Crystal; Space group; System; Functional; Remark; Result
P63/mmc PdTe(10-10) on P42/mnm SnO2(100); -; -; ML-r2SCAN+rVV10; this method failed a lab check; work of separation 0.45 J/m²
Ti; P6₃/mmc, No. 194; isolated Pd impurity; ML-r²SCAN; -; heat of solution from its element -0.73 eV
Li₆LaAs₃; P1, No. 1; Fe_La; ML-r2SCAN with HSE06 band edges; further charges may be stable; transition level above valence band (0/-1) 0.55 eV
C12H11Br4NO2; P21; -; ML-r2SCAN+rVV10; without LO-TO splitting; top optical phonon 3206 cm⁻¹
(011)-oriented PtAg₄Au₇ surface; P-1, No. 2; -; ML-r²SCAN; -; work function 4.83 eV
gallium-silicon-tellurium-sulfur glass (16 at.% Ga, 40 at.% Si, 32 at.% Te and 12 at.% S); -; -; ML-r2SCAN+rVV10; a learned potential made the glass; density 4.00 g/cm³
(010)-oriented SrHf₂S₅ surface; Cmcm, No. 63; -; ML-r²SCAN; -; ionization potential 5.98 eV
Cs₄CuGaTe₄; I222, No. 23; -; ML-r²SCAN; -; mean lattice thermal conductivity with one isotope of each element at 300 K by the Boltzmann equation in r2SCAN 0.37 W/(m K)
Pt; Fm-3m; dilute Ni solute; ML-r²SCAN; -; heat of solution from its element -0.39 eV
largely disordered VPb/a-HfO₂, interfacial oxygen 7 nm⁻²; -; -; ML-r²SCAN; "a learned potential made the glass; this method failed a lab check"; effective work function 4.34 eV
6H-Ba₃YIr₂O₉; -; -; ML-r²SCAN; -; bulk modulus 132 GPa
titanium-antimony-sulfur glass (11 at.% Ti, 13 at.% Sb and 76 at.% S); -; -; ML-r2SCAN with HSE06's shift; "a learned potential made the glass; this method failed a lab check"; predicted Tauc gap 1.65 eV
CuBeAl2SiTa3Se2; C222; -; ML-r²SCAN; -; shear modulus 63 GPa
Rb₂InBr₃; C2/c, No. 15; -; ML-GW (G0W0@r2SCAN); -; predicted band gap 4.88 eV
Ta₂Ni₂GeSi; Pmc2₁, No. 26; -; ML-r²SCAN; -; predicted band gap 0.00 eV
amorphous In43Zn43W10Sn4 oxide; -; -; ML-r2SCAN+rVV10; a learned potential made the glass; formation energy -1.78 eV/atom
Si₂₂.₂Ta₁₃O₄₀.₈N₂₄ glass; -; -; ML-r²SCAN; a learned potential made the glass; formation energy -2.12 eV/atom
NbS₃; P-1, No. 2; Cl_S; ML-HSE06; further charges may be stable; transition level above valence band (+1/0) 0.33 eV
FeSn–3C-SiC(001) interface; -; -; ML-r2SCAN with HSE06 band edges; this method failed a lab check; electron barrier 0.41 eV
KCdGeP₂; P-1, No. 2; -; ML-HSE06; -; predicted band gap 1.69 eV
two-layer NiI₂; -; -; ML-r2SCAN+rVV10; this method failed a lab check; work of separation 0.228 J/m²
film of 4H SiC(11-20) on P2₁/c Ba₃As₁₄(010); -; -; ML-r2SCAN+rVV10 with HSE06 band edges; -; valence offset (film less substrate) -0.63 eV
CaWO₄; I4₁/a, No. 88; Cl_O; ML-r2SCAN with HSE06 band edges; further charges may be stable; transition level above valence band (+1/0) 3.79 eV
ZrRhSi₃; Cmmm, No. 65; -; ML-r²SCAN; -; plasma frequency 3.82 eV